Estimated by a model fitted to DFT

Within surrogate r²SCAN+rVV10, TiAl(001) (P4/mmm) with a MoTe2(001) (P21/m) overlayer is found to have a work of separation per unit area of 2.08 J/m^2.

I4/mmm MoSi2(101) on R-3m Sb2Te2Se(0001) was studied in surrogate r²SCAN+rVV10 (remark: this method failed a lab check: work of separation), where its work of separation per unit area equals 0.67 J/m^2.

Fm-3m HoS(100) on I4/mcm Ir3Si(101) was studied in surrogate r²SCAN+rVV10, where its work of separation per unit area equals 2.64 J/m^2.

Mg2Ge(111) (Fm-3m) with a Ga(100) (Cmce) overlayer was studied in surrogate r²SCAN+rVV10 (remark: this method failed a lab check: work of separation), where its work of separation per unit area equals 1.12 J/m^2.

LaCuO2(01-12) (R-3m) with a CaZn2As2(10-11) (P-3m1) overlayer was studied in surrogate r²SCAN+rVV10, where its work of separation per unit area equals 0.87 J/m^2.

Ge2Sb2Te5(0001) (P-3m1) with a KErTe2(11-20) (R-3m) overlayer was studied in surrogate r²SCAN+rVV10, where its work of separation per unit area equals 0.32 J/m^2.

AlAs(110) (F-43m) with a ZnSnAs2(100) (I-42d) overlayer was studied in surrogate r²SCAN+rVV10, where its work of separation per unit area equals 1.07 J/m^2.

Within surrogate r²SCAN+rVV10, BaCO3(101) (Pnma) with a ZnS(100) (F-43m) overlayer is found to have a work of separation per unit area of 0.76 J/m^2.

F-43m CdTe(100) on F-43m InSb(100) was studied in surrogate r²SCAN+rVV10, where its work of separation per unit area equals 0.75 J/m^2.

TlCl(110) (Pm-3m) with a K2Pt(111) (Fm-3m) overlayer was studied in surrogate r²SCAN+rVV10, where its work of separation per unit area equals 0.55 J/m^2.

Within surrogate r²SCAN+rVV10, the MnP-type PtSi(111)–Ni(111) interface (remark: this method has passed no lab check, and failed one on pairs that react) is found to have an interface separation energy of 3.53 J/m^2.

Within surrogate r²SCAN+rVV10, NbRuSb(110) (F-43m) with a CoGe(100) (C2/m) overlayer (remark: this method failed a lab check: work of separation) is found to have a work of separation per unit area of 3 J/m^2.

the orthorhombic perovskite-type YAlO3(010)–Os(0001) interface was studied in surrogate r²SCAN+rVV10 (remark: this method failed a lab check: a work of adhesion's change between two substrates), where its interface separation energy equals 2.16 J/m^2.

Within surrogate r²SCAN+rVV10, Al(111) (Fm-3m) with an YZn(110) (Pm-3m) overlayer is found to have a work of separation per unit area of 2.24 J/m^2.

Within surrogate r²SCAN+rVV10, Ni2B(110) (I4/mcm) with a Co2B(110) (I4/mcm) overlayer is found to have a work of separation per unit area of 6.65 J/m^2.

P63/mmc Ti3AlC2(0001) on P-4m2 Si3Ge(112) [diamond structure (110)] was studied in surrogate r²SCAN+rVV10 (remark: this method failed a lab check: work of separation), where its work of separation per unit area equals 3.84 J/m^2.